* film of ScNi on O-terminated diamond(001): ML-r²SCAN with HSE06 band edges (remark: this method failed a lab check) Φ$_{Bn}$ 3.6 eV
* film of Ti$_{5}$Sn$_{3}$ on α-Ga$_{2}$O$_{3}$(11$\bar{2}$0): ML-r²SCAN with HSE06 band edges (remark: this method failed a lab check) Φ$_{Bn}$ 0.3 eV
* film of HfRh on InP(110): ML-r²SCAN with HSE06 band edges (remark: this method failed a lab check) Φ$_{Bn}$ 0.3 eV
* V3Pd on H-terminated diamond(110): ML-r²SCAN with HSE06 band edges (remark: this method failed a lab check) Φ$_{Bn}$ 4.8 eV
* film of PdGa on AlP(001): ML-r²SCAN with HSE06 band edges (remark: this method failed a lab check) Φ$_{Bn}$ 0.9 eV
* film of Ni$_{2}$Si on O-terminated diamond(001): ML-r²SCAN with HSE06 band edges (remark: this method failed a lab check) Φ$_{Bn}$ 3.2 eV
* film of NbRh on Cd$_{2}$SeTe(110): ML-r²SCAN with HSE06 band edges (remark: this method failed a lab check) Φ$_{Bn}$ -0.2 eV
* TiGe2 on 3C-SiC(110): ML-r²SCAN with HSE06 band edges (remark: this method failed a lab check) Φ$_{Bn}$ 0.5 eV
* film of Pt$_{3}$Sn on ZnO(10$\bar{1}$0): ML-r²SCAN with HSE06 band edges (remark: this method failed a lab check) Φ$_{Bn}$ 0.2 eV
* film of RuB$_{2}$ on 6H-SiC(0001): ML-r²SCAN with HSE06 band edges (remark: this method failed a lab check) Φ$_{Bn}$ 1.3 eV
* TiRe on GaN(10-10): ML-r²SCAN with HSE06 band edges (remark: this method failed a lab check) Φ$_{Bn}$ 0.6 eV
* TiCu2Al on AlN(10-10): ML-r²SCAN with HSE06 band edges (remark: this method failed a lab check) Φ$_{Bn}$ 2.5 eV
* film of LaCu$_{2}$ on ZnS(110): ML-r²SCAN with HSE06 band edges (remark: this method failed a lab check) Φ$_{Bn}$ 1.0 eV
* film of PdPb$_{2}$ on N-terminated diamond(111): ML-r²SCAN with HSE06 band edges (remark: this method failed a lab check) Φ$_{Bn}$ 0.5 eV
* film of Mo$_{3}$P on ZnSe(001): ML-r²SCAN with HSE06 band edges (remark: this method failed a lab check) Φ$_{Bn}$ 1.3 eV
* film of IrO$_{2}$ on O-terminated diamond(001): ML-r²SCAN with HSE06 band edges (remark: this method failed a lab check) Φ$_{Bn}$ 3.1 eV